Surrogate-model predictions

* Ti3AlN (100) [Pm-3m]/GaAs (100) [F-43m] interface: ML-estimated r2SCAN+rVV10 (remark: this method failed a lab check: work of separation) work of separation 2.85 J/m²
* NbIr (101) [P4/mmm]/Fe2B (101) [I4/mcm] interface: ML-estimated r2SCAN+rVV10 work of separation 4.73 J/m²
* ZnSiN2 (010) [Pna21]/Zn2PN3 (100) [Cmc21] interface: ML-estimated r2SCAN+rVV10 work of separation 3.7 J/m²
* CuS2 (110) [Pa-3]/CoAl2O4 (110) [Fd-3m] interface: ML-estimated r2SCAN+rVV10 (remark: this method failed a lab check: work of separation) work of separation 1.26 J/m²
* Y5Ge3 (0001) [P63/mcm]/CaMg2Sb2 (0001) [P-3m1] interface: ML-estimated r2SCAN+rVV10 (remark: this method failed a lab check: work of separation) work of separation 2.03 J/m²
* I4/mcm Ta2B(001) on P63mc KSnAs(10-10): ML-estimated r2SCAN+rVV10 (remark: this method failed a lab check: work of separation) work of separation 2.32 J/m²
* Nb5Te4 (100) [I4/m]/PbF2 (111) [Fm-3m] interface: ML-estimated r2SCAN+rVV10 (remark: this method failed a lab check: work of separation) work of separation 0.51 J/m²
* NiSb2 (010) [Pnnm]/CuPN2 (110) [I-42d] interface: ML-estimated r2SCAN+rVV10 (remark: this method failed a lab check: work of separation) work of separation 1.12 J/m²